Estimates for ideal, clean interfaces

When Im-3m vanadium(110) on Ama2 Sr2SnS4(100) is calculated with ML-predicted r²SCAN+rVV10 (remark: this method failed a lab check: work of separation), the ideal work of separation is 2.1 J/m^2.
When Im-3m radium(100) on Pm-3m HoMg(100) is calculated with ML-predicted r²SCAN+rVV10, the ideal work of separation is 1.06 J/m^2.
When R-3m bismuth(0001) on P4_2/mbc palladium(II) selenide (100) is calculated with ML-predicted r²SCAN+rVV10 (remark: this method failed a lab check: work of separation), the ideal work of separation is 0.79 J/m^2.
We ran ML-predicted r²SCAN+rVV10 on Pm-3m PdCu3(110) on Cmcm hafnium disilicide (021) and found that its ideal work of separation is 3.3 J/m^2.
When Pm-3m polonium(100) on P-3m1 magnesium antimonide (10-11) is calculated with ML-predicted r²SCAN+rVV10 (remark: this method failed a lab check: work of separation), the ideal work of separation is 0.54 J/m^2.
When P2_1/c molybdenum dioxide (010) on Im-3m iron(100) is calculated with ML-predicted r²SCAN+rVV10, the ideal work of separation is 2.23 J/m^2.
When Fm-3m Co2FeSi(111) on Pnnm Bi2O2S(021) is calculated with ML-predicted r²SCAN+rVV10 (remark: this method failed a lab check: work of separation), the ideal work of separation is 1.91 J/m^2.
When P6_3/mmc dysprosium(10-10) on Fm-3m magnesium oxide (100) is calculated with ML-predicted r²SCAN+rVV10 (remark: this method failed a lab check: work of separation), the ideal work of separation is 0.89 J/m^2.
When P4_2/mnm iridium oxide (100) on Fm-3m silver(100) is calculated with ML-predicted r²SCAN+rVV10, the ideal work of separation is 1.46 J/m^2.
When Cc copper germanium selenide (010) on I-42d silver indium telluride (001) is calculated with ML-predicted r²SCAN+rVV10, the ideal work of separation is 0.55 J/m^2.
When Fm-3m Ac(110) on Pnma CoB(210) is calculated with ML-predicted r²SCAN+rVV10, the ideal work of separation is 2.87 J/m^2.
We ran ML-predicted r²SCAN+rVV10 on P6_3/mmc lithium peroxide (10-10) on Pnma lead chloride (001) and found that its ideal work of separation is 0.37 J/m^2.
We ran ML-predicted r²SCAN+rVV10 on Pm-3m niobium monoxide (100) on Pca2_1 PtGeSe(010) (remark: this method failed a lab check: work of separation) and found that its ideal work of separation is 2.58 J/m^2.
When Pmn2_1 tantalum iridium telluride (001) on Fm-3m lead fluoride (110) is calculated with ML-predicted r²SCAN+rVV10 (remark: this method failed a lab check: work of separation), the ideal work of separation is 0.25 J/m^2.
When Fm-3m Co2FeAl(111) on Pbam Pb3O4(110) is calculated with ML-predicted r²SCAN+rVV10 (remark: this method failed a lab check: work of separation), the ideal work of separation is 2.18 J/m^2.
We ran ML-predicted r²SCAN+rVV10 on P2_1/c Pd7Se2(001) on Fd-3m ZrW2(110) and found that its ideal work of separation is 4.65 J/m^2.
We ran ML-predicted r²SCAN+rVV10 on rhodium(111) deposited on hafnium nitride (110) (remark: this method has passed no lab check, and failed one on pairs that react) and found that its ideal work of separation is 4.48 J/m^2.
When indium(101) deposited on rhenium diboride (10−10) is calculated with ML-predicted r²SCAN+rVV10 (remark: this method has passed no lab check, and failed one on pairs that react), the ideal work of separation is 2.52 J/m^2.
When Fd-3m LiZn(111) on Immm K2PtS2(001) is calculated with ML-predicted r²SCAN+rVV10 (remark: this method failed a lab check: work of separation), the ideal work of separation is 0.68 J/m^2.
We ran ML-predicted r²SCAN+rVV10 on P6_3/mmc Nb4AlC3(0001) on P6/mmm LaZn5(0001) and found that its ideal work of separation is 4 J/m^2.
When lanthanum(001) deposited on Al2SiO5(001) is calculated with ML-predicted r²SCAN+rVV10 (remark: this method failed a lab check: a work of adhesion's change between two substrates), the ideal work of separation is 1.84 J/m^2.
We ran ML-predicted r²SCAN+rVV10 on F-43m cadmium sulfide (110) on F-43m VFeSb(110) and found that its ideal work of separation is 1.92 J/m^2.
We ran ML-predicted r²SCAN+rVV10 on Cmc2_1 disilicon dinitride oxide (110) on Fd-3m zinc chromite (110) and found that its ideal work of separation is 2.06 J/m^2.
We ran ML-predicted r²SCAN+rVV10 on I4/mcm diiron boride (101) on C2/m cobalt monogermanide (110) and found that its ideal work of separation is 3.65 J/m^2.